Properties predicted by machine learning for real and hypothetical materials:

| Formula | Symmetry | Method | Estimated band gap [eV] |
|---|---|---|---|
| Ag5Nb8O24 | P1, triclinic | ML-HSE06 | 0.87 |
| CsGeZr2 | Imm2, orthorhombic | ML-HSE06 | 0.00 |